Predictions of a model fitted to DFT (not simulated directly):

- amorphous Ag14Ga21Se65: ML-r2SCAN+rVV10 (remark: a learned potential made the glass) volumetric mass density 5.2 g/cm3
- amorphous B$_{0.66}$Zr$_{0.16}$Ni$_{0.09}$Al$_{0.09}$: ML-r2SCAN meta-GGA (remark: a learned potential made the glass) volumetric mass density 5.5 g/cm3
- amorphous aluminum boron oxynitride (Al$_{0.65}$B$_{0.35}$O$_{0.297}$N$_{0.802}$): ML-r2SCAN+rVV10 (remark: a learned potential made the glass) volumetric mass density 2.9 g/cm3
- amorphous Hf$_{0.48}$Ta$_{0.23}$P$_{0.15}$Zr$_{0.14}$O$_{2.19}$: ML-r2SCAN+rVV10 (remark: a learned potential made the glass) volumetric mass density 7.2 g/cm3
- amorphous Al86B14 oxynitride with 13% N: ML-r2SCAN+rVV10 (remark: a learned potential made the glass) volumetric mass density 3.0 g/cm3
- amorphous Ta$_{0.53}$La$_{0.37}$Sc$_{0.1}$O$_{2.03}$: ML-r2SCAN+rVV10 (remark: a learned potential made the glass) volumetric mass density 7.1 g/cm3
- amorphous In$_{0.59}$Si$_{0.29}$Ge$_{0.12}$O$_{1.71}$: ML-r2SCAN+rVV10 (remark: a learned potential made the glass) volumetric mass density 5.3 g/cm3
- amorphous Si$_{0.49}$B$_{0.39}$La$_{0.12}$O$_{1.75}$: ML-r2SCAN+rVV10 (remark: a learned potential made the glass) volumetric mass density 2.7 g/cm3